Task: estimate the ML-r2SCAN meta-GGA result for Sn2Sr3Ge7 (space group Cmmm).
Answer: interband part of Im ε(ω) at a photon energy of 0.75 eV 55

Q: What does ML-r2SCAN meta-GGA give for Pd5Ag2Sr5 (space group C2/m)?
A: The interband part of Im ε(ω) at a photon energy of 0.75 eV is 33.1.

Q: What does ML-r2SCAN meta-GGA give for Zr2Nb2Ga3Si3Ge2 (space group Cmm2)?
A: The interband part of Im ε(ω) at a photon energy of 0.75 eV is 28.3.

Q: What does ML-r2SCAN meta-GGA give for Ga7ZnAl2Mg13La3 (space group P-6m2)?
A: The interband part of Im ε(ω) at a photon energy of 0.75 eV is 50.5.

Task: estimate the ML-r2SCAN meta-GGA result for Al2Au3Ca (space group Cmcm).
Answer: interband part of Im ε(ω) at a photon energy of 0.75 eV 52

Q: What does ML-r2SCAN meta-GGA give for V2AuPd7 (space group I4/mmm)?
A: The interband part of Im ε(ω) at a photon energy of 0.75 eV is 66.

Task: estimate the ML-r2SCAN meta-GGA result for Co3Fe2Ga3Zr7Y2 (space group Pn-3m).
Answer: interband part of Im ε(ω) at a photon energy of 0.75 eV 44.6

Q: What does ML-r2SCAN meta-GGA give for W3V2Ti (space group P4/mmm)?
A: The interband part of Im ε(ω) at a photon energy of 0.75 eV is 33.2.

Q: What does ML-r2SCAN meta-GGA give for RhOs5 (space group P4/mmm)?
A: The interband part of Im ε(ω) at a photon energy of 0.75 eV is 50.5.

Q: What does ML-r2SCAN meta-GGA give for Pd5Mg6 (space group Immm)?
A: The interband part of Im ε(ω) at a photon energy of 0.75 eV is 51.

Task: estimate the ML-r2SCAN meta-GGA result for Ti4C2AsBa (space group C2/m).
Answer: interband part of Im ε(ω) at a photon energy of 0.75 eV 32.6

Q: What does ML-r2SCAN meta-GGA give for Sn5Ni3Sc2 (space group Ibam)?
A: The interband part of Im ε(ω) at a photon energy of 0.75 eV is 46.3.

Q: What does ML-r2SCAN meta-GGA give for Ag4Zn (space group C2/m)?
A: The interband part of Im ε(ω) at a photon energy of 0.75 eV is 19.3.

Q: What does ML-r2SCAN meta-GGA give for RuNi2W (space group P4/mmm)?
A: The interband part of Im ε(ω) at a photon energy of 0.75 eV is 67.

Q: What does ML-r2SCAN meta-GGA give for Co8MgSc3 (space group Cmmm)?
A: The interband part of Im ε(ω) at a photon energy of 0.75 eV is 59.

Task: estimate the ML-r2SCAN meta-GGA result for SnGd2Ge2 (space group P4/mbm).
Answer: interband part of Im ε(ω) at a photon energy of 0.75 eV 43.1

Q: What does ML-r2SCAN meta-GGA give for CaPtTeIn2 (space group P4/nmm)?
A: The interband part of Im ε(ω) at a photon energy of 0.75 eV is 19.5.

Task: estimate the ML-r2SCAN meta-GGA result for Ru5Y2Ge (space group P31m).
Answer: interband part of Im ε(ω) at a photon energy of 0.75 eV 66

Task: estimate the ML-r2SCAN meta-GGA result for NiGa2Rh5Ca2 (space group P4/mbm).
Answer: interband part of Im ε(ω) at a photon energy of 0.75 eV 49.7

Q: What does ML-r2SCAN meta-GGA give for GePtAl (space group P-62m)?
A: The interband part of Im ε(ω) at a photon energy of 0.75 eV is 34.6.

Task: estimate the ML-r2SCAN meta-GGA result for Al3CoZr3Ge2 (space group P6/mmm).
Answer: interband part of Im ε(ω) at a photon energy of 0.75 eV 28.9

Q: What does ML-r2SCAN meta-GGA give for MnWB (space group Pnma)?
A: The interband part of Im ε(ω) at a photon energy of 0.75 eV is 49.8.

Task: estimate the ML-r2SCAN meta-GGA result for Ca3Mg6As4Pd6 (space group P2/m).
Answer: interband part of Im ε(ω) at a photon energy of 0.75 eV 20.5

Q: What does ML-r2SCAN meta-GGA give for Ca2Ni7Al (space group C2/m)?
A: The interband part of Im ε(ω) at a photon energy of 0.75 eV is 57.

Task: estimate the ML-r2SCAN meta-GGA result for SiNi5Zn4 (space group P4/mmm).
Answer: interband part of Im ε(ω) at a photon energy of 0.75 eV 35.0

Q: What does ML-r2SCAN meta-GGA give for Rh5CdS (space group P4/mmm)?
A: The interband part of Im ε(ω) at a photon energy of 0.75 eV is 69.

Task: estimate the ML-r2SCAN meta-GGA result for Zn3MgBa3 (space group Imm2).
Answer: interband part of Im ε(ω) at a photon energy of 0.75 eV 46.5

Q: What does ML-r2SCAN meta-GGA give for Ga5Au6Sc3 (space group Immm)?
A: The interband part of Im ε(ω) at a photon energy of 0.75 eV is 55.

Q: What does ML-r2SCAN meta-GGA give for Sc3Fe3Si3B2Rh (space group Pmma)?
A: The interband part of Im ε(ω) at a photon energy of 0.75 eV is 34.5.

Task: estimate the ML-r2SCAN+rVV10 result for CsEr2BaSe4 (space group I222).
Answer: interband part of Im ε(ω) at a photon energy of 0.75 eV 1.52

Q: What does ML-r2SCAN meta-GGA give for Au2Os2Ga2AlCaBa (space group P3m1)?
A: The interband part of Im ε(ω) at a photon energy of 0.75 eV is 27.0.

Task: estimate the ML-r2SCAN meta-GGA result for Pt3ZnSc2 (space group P-3m1).
Answer: interband part of Im ε(ω) at a photon energy of 0.75 eV 48.8